Note: every value here is a machine-learned estimate of the named method's result; none was calculated or measured. Some random noise has been added.

Using surrogate r²SCAN, we find that the dopant segregation energy (best interface site relative to the semiconductor interior, negative if the interface is preferred) for NiGa on Ge(001) with interstitial Au at the interface (remark: an idealized interface) is about -2.2 eV.
Surrogate r²SCAN | a single W interstitial at an interface site in the Yb3Ge5 (AlB2 type with ordered vacancies)/Ge(111) stack (remark: an idealized interface) | best-site segregation energy | -0.97 eV
Applied to the F interstitial located at the Si(110)/Mo (bcc) boundary (remark: an idealized interface), surrogate r²SCAN gives the segregation energy as -1.45 eV.
The predicted segregation energy for substitutional Sb on the Si site at the ErBi (relaxed from COD 1539423)/Si(110) interface (remark: an idealized interface), using surrogate r²SCAN, is -1.44 eV.
The entry for the B-on-Si substitution at an interface site in the ZrSi2/Si(110) stack (remark: an idealized interface) records the surrogate r²SCAN energy of segregation (dopant at the optimal interface site minus dopant in the semiconductor) as -1.1 eV.
As for one Ti atom in an interstitial position at the ScIn3/Si(001) interface (remark: an idealized interface), the best-site segregation energy (interface minus semiconductor interior) with surrogate r²SCAN comes out at -0.6 eV.
In the case of the Ru_i defect at the boundary between Si(110) and a film of PdCu3 (relaxed from COD 5910109) (remark: an idealized interface), the interface segregation energy from surrogate r²SCAN is -2.3 eV.
Question: For substitutional Sn where VGe2 (CrSi2 type) meets Si(111) (remark: an idealized interface), what is the segregation energy (final minus initial energy as the dopant leaves the semiconductor interior for the best interface site) in surrogate r²SCAN? Answer: about 0.0 eV.
The short answer is that the surrogate r²SCAN best-site segregation energy (interface minus semiconductor interior) for the IrSn2/SiGe(001) interface with N on the Si sublattice (remark: an idealized interface) is about -2.4 eV.
For Zn substituting for Si at the boundary between SiGe(001) and a film of CaGe (remark: an idealized interface), the interface segregation energy at the surrogate r²SCAN level of theory is -1.0 eV.
Our surrogate r²SCAN estimate of the dopant segregation energy for an interstitial Mn atom at the interface that Si(001) forms with La5Si3 (remark: an idealized interface) is -1.84 eV.
For a substitutional Sn atom at the SiGe(001) face beneath a layer of Ag (remark: an idealized interface), we find the surrogate r²SCAN solute segregation energy (energy with the dopant at its preferred interface site less that with it in the semiconductor) to be -0.48 eV.
Next is B substituting for Si at an interface site in the TaGe2/Si(001) stack (remark: an idealized interface), where surrogate r²SCAN puts the best-site segregation energy at about -0.8 eV.
The surrogate r²SCAN value of the segregation energy (energy change on moving the dopant from inside the semiconductor to its most stable interface site) for substitutional Te on the Si site in the interfacial region of Ca (fcc)/SiGe(110) (remark: an idealized interface) is -2.39 eV.
